Machine-learning estimates, not calculations

hexagonal Zr3Al3C5(0001) on a face-centered cubic Rh(111) substrate by ML-estimated r2SCAN+rVV10 -> work of separation 4.47 J m-2